Neural-network predictions (not first-principles results).

1. Al2BiSe4 in P4/nnc: ML-HSE06+D3 predicted band gap 2.9 eV
2. VPdSe5 in Cmcm, orthorhombic: ML-HSE predicted band gap 0.0 eV